Estimated by a model fitted to DFT

At the ML-predicted HSE06 level, F on O's site next to interstitial Li in α-quartz SiO2 [P3221] shows a binding energy (positive if they attract) (F_O(-1) + Li_i(+1) → F_O–Li_i(0)) of 1.76 eV.

At the ML-HSE06 level, P on Hf's site next to Se on O's site in monoclinic HfO2 [P21/c] shows a binding energy (positive if they attract) (Fermi level at the conduction band's bottom) of 1.5 eV.

At the ML-HSE06 level, Al substituting for Ga neighboring Sr substituting for Ga in zinc-blende gallium(III) arsenide shows a binding energy (positive if they attract) (Al_Ga(0) + Sr_Ga(+1) → Al_Ga–Sr_Ga(+1)) of 0.12 eV.

At the ML-HSE06 level, Ba substituting for B neighboring Si substituting for B in c-boron arsenide shows a binding energy (positive if they attract) (Ba_B(+1) + Si_B(+1) → Ba_B–Si_B(+2)) of -0.1 eV.

At the estimated HSE06 level, Ti substituting for Zn neighboring a H interstitial defect in cubic zinc sulphide (remark: shallow levels aren't counted) shows a transition level above valence band (+2/+1) of 0.91 eV.

According to surrogate r2SCAN, S migration by the vacancy mechanism in SiC [P63mc] (4H, on Si's site, paired with a vacancy of Si, charge -1) has a migration barrier of 4.39 eV.

At the surrogate HSE06 level, Be on Al's site next to Ni on Al's site in wurtzite AlN [P63mc] shows a binding energy (positive if they attract) (Be_Al(-1) + Ni_Al(-1) → Be_Al–Ni_Al(-2)) of -0.42 eV.

At the estimated HSE06 level, Be substituting for Si neighboring Zn substituting for Si in zinc-blende GeSi (alloy in an ordered configuration) shows a binding energy (positive if they attract) (Be_Si(-2) + Zn_Si(0) + h⁺ → Be_Si–Zn_Si(-1)) of 0.26 eV.

At the estimated HSE06 level, F substituting for O neighboring Sn substituting for Al in α-aluminum oxide shows a binding energy (positive if they attract) (Fermi level at the valence band's top) of -0.59 eV.

According to ML-predicted HSE06, W on Zn's site next to interstitial Li in zinc-blende ZnSe [F-43m] has a binding energy (positive if they attract) (Fermi level at mid-gap) of -0.16 eV.

According to ML-estimated HSE06, La substituting for Zr neighboring a Li interstitial defect in m-zirconium dioxide (remark: shallow levels aren't counted) has a transition level above valence band (+2/+1) of 0.27 eV.

According to ML-estimated r2SCAN, vacancy-mediated Ti diffusion on the Zn sublattice in zinc-blende ZnTe [F-43m, No. 216] (charge state -3) has a migration barrier of 1.47 eV.

At the ML-predicted HSE06 level, Br on N's site next to Y on Ga's site in wurtzite GaN [P63mc] shows a binding energy (positive if they attract) (between neutral defects) of 0.09 eV.

According to ML-predicted r2SCAN, Cr(i) migration in rhombohedral yttrium oxyfluoride [R-3m, No. 166] (charge state +3) has a migration barrier of 2.25 eV.

According to estimated HSE06, Li substituting for Y neighboring Zr substituting for Y in cubic yttria [Ia-3, No. 206] has a binding energy (positive if they attract) (between neutral defects) of 4.48 eV.

At the ML-HSE06 level, a substitutional Ge dopant neighboring a substitutional Pt dopant in diamond cubic silicon (remark: shallow levels aren't counted) shows a transition level above valence band (+1/0) of 0.34 eV.

At the ML-predicted HSE06 level, a vacancy on the Ga sublattice neighboring a Cu interstitial defect in β-gallium(III) oxide shows a binding energy (positive if they attract) (v_Ga(0) + Cu_i(+2) → v_Ga–Cu_i(+2)) of 2.47 eV.

According to surrogate r2SCAN, Cu(i) migration in zinc-blende boron nitride [F-43m, No. 216] (charge state 0) has a migration barrier of 0.59 eV.

At the estimated HSE06 level, Y on Zr's site next to interstitial Cu in HfZrO4 [Pc] (an ordered alloy) (remark: shallow levels aren't counted) shows a transition level above valence band (+1/0) of 2.51 eV.

At the ML-predicted HSE06 level, P substituting for O neighboring a Cl interstitial defect in rutile stannic oxide shows a binding energy (positive if they attract) (P_O(+3) + Cl_i(+1) → P_O–Cl_i(+4)) of -0.22 eV.

At the ML-predicted HSE06 level, La substituting for Ge neighboring Sb substituting for Ge in alpha-quartz germania (remark: shallow levels aren't counted) shows a transition level above valence band (+2/+1) of 0.81 eV.

At the ML-HSE06 level, Mg substituting for Ga neighboring Sn substituting for Ga in CuAu-type As2GaIn (alloy in an ordered configuration) shows a binding energy (positive if they attract) (Mg_Ga(-1) + Sn_Ga(+1) → Mg_Ga–Sn_Ga(0)) of 0.25 eV.

At the ML-predicted r2SCAN level, Zr migration by the vacancy mechanism in Rh [Fm-3m] (fcc, on Rh's site, paired with a vacancy of Rh) shows a migration barrier of 1.91 eV.

At the ML-predicted HSE06 level, Zr substituting for La neighboring a Cl interstitial defect in A-lanthana shows a binding energy (positive if they attract) (Zr_La(+1) + Cl_i(-1) → Zr_La–Cl_i(0)) of 0.79 eV.